Calculated results with some random noise added

| Compound | Space group | Case | Theory | Remark | Result |
|---|---|---|---|---|---|
| HfO2 | P21/c | Ni migration by the interstitial mechanism, monoclinic, charge +2 | approximate HSE06 | At the highest saddle the closed shell isn't the lowest electronic state; If the spin changes on the way, to 2 unpaired electrons, the barrier in r2SCAN could be as low as 3.27 eV; If the spin changes on the way, to 2 unpaired electrons, the barrier in HSE06 could be as low as 3.10 eV | diffusion barrier (within the (1 0 0) plane) 4.01 eV |
| GaN | P63mc | Ta migration by the interstitial mechanism, wurtzite, charge +3 | approximate r2SCAN | In r2SCAN a form with the displaced host atom further from the guest, or the host further rearranged, lies up to 0.2 eV below the lowest compact form | kinetic barrier to long-range diffusion (within the (0 0 1) plane) 1.37 eV |
| In2O3 | Ia-3 | +5 state of diffusing Ta interstitials, bixbyite | approximate r2SCAN | In r2SCAN a form with the displaced host atom further from the guest, or the host further rearranged, lies up to 1.2 eV below the lowest compact form | diffusion barrier (in all three dimensions) 1.35 eV |
| Hf0.5Zr0.5O2 in hafnia's polar orthorhombic form, with Hf and Zr in alternate (001) planes | - | Co atom at an interstitial site with charge 0, unpaired electrons: 1 | approximate HSE06 | - | diffusion barrier (along [1 0 0]) 1.95 eV |
| YOF | - | Mn in interstitial configuration [+2], rhombohedral, unpaired electrons: 5 | approximate HSE06 | In r2SCAN the search met a form with two or more host atoms on other elements' sites, 2.6 eV under the path's top | migration enthalpy (within the (0 0 1) plane) 3.18 eV |
| Co | P63/mmc | tin migration by the vacancy mechanism, hcp, on Co's site, paired with a vacancy of Co | approximate r2SCAN | - | migration barrier (in all three dimensions) 1.28 eV |
| Si2N2O | - | He_i carrying total charge 0, orthorhombic | approximate r2SCAN | - | energy barrier for diffusion (excluding formation) (along [0 0 1]) 0.64 eV |
| Al2O3 | R-3c | -1 state of P interstitial, corundum | approximate HSE06 | - | long-range migration barrier (in all three dimensions) 0.7 eV |
| TiO2 | P42/mnm | silicon migration by the interstitial mechanism, rutile, charge +4 | approximate r2SCAN | - | rate-limiting migration barrier (along [0 0 1]) 0.54 eV |
| W | Im-3m | Ge_W with a neighbouring V_W, bcc | approximate r2SCAN | - | migration barrier (in all three dimensions) 2.01 eV |
| YF3 | Pnma | Be migration by the interstitial mechanism, orthorhombic, charge +2 | approximate r2SCAN | - | energy barrier for diffusion (excluding formation) (along [0 1 0]) 0.71 eV |
| β-Si3N4 | - | Sn(i), q = +2 | approximate r2SCAN | - | migration enthalpy (along [0 0 1]) 0.31 eV |